Estimates, from a fitted model

# ML-estimated direct gap [eV]; ML-estimated enthalpy of formation [eV/atom]
CsErO<sub>2</sub> (R-3m) | 4.7, -3.01